Properties predicted by machine learning for known or invented materials (not simulated directly)

[ML-r²SCAN] K2CoSnSe4 (No. 140): crystal binding energy relative to isolated atoms = 3.33 eV/atom
[ML-r²SCAN] Mn5Fe4Ru (P4/mmm): crystal binding energy relative to isolated atoms = 4.07 eV/atom